Crystal; Symmetry; Case; Method; Remark; Result
non-crystalline Zr0.66Hf0.3Ge0.04O2; -; -; ML-r2SCAN+rVV10; a learned potential made the glass; formation energy -3.61 eV/atom
C28H28O2P2; #2; -; ML-r2SCAN+rVV10; -; hole mass 8.7 m_e
Mg4IrO6; #167; at T = 300 K; ML-r2SCAN; -; isotopically pure lattice thermal conductivity 4.4 W/(m K)
TlLaSe2; #166; -; ML-r2SCAN; -; mean lattice thermal conductivity with one isotope of each element at 300 K by the Boltzmann equation in r2SCAN 1.21 W/(m K)
Y2ZnO4; #62; -; ML-r2SCANh; -; static dielectric constant 12.3
Be3(PO4)2; #15; -; ML-r2SCAN; -; static dielectric constant 5.24
Cr; Im-3m; dilute Sb solute; ML-r2SCAN; -; heat of solution from its element 1.21 eV
(110) Cu2PbTe3 surface; #36; -; ML-r2SCAN; -; surface energy 0.25 J/m²
Pb2WF8; #2; -; ML-HSE06; -; estimated band gap 2.29 eV
RbTaO3; #99; -; ML-r2SCAN; -; mean electron effective mass 0.49 electron masses
(10-2) Ba3Ca6Ga12Si4Au2 surface; #1; -; ML-r2SCAN; -; surface energy 0.80 J/m²
HoBi3O6; #148; -; ML-r2SCAN+rVV10; -; formation energy -1.94 eV per atom